Estimated by a model fitted to DFT

Compound & Method & Remark & Work of separation [J/m²] \\
\hline
FeB(110) covered by Au(111) & surrogate r2SCAN+rVV10 & - & 2.26 \\
ThN(100) covered by HfN(100) & surrogate r2SCAN+rVV10 & - & 1.54 \\
Zn(0001) covered by PaN(100) & surrogate r2SCAN+rVV10 & - & 1.75 \\
tetragonal GeO2(100) covered by Pd7Se2(001) & surrogate r2SCAN+rVV10 & this method failed a lab check: work of separation & 0.64 \\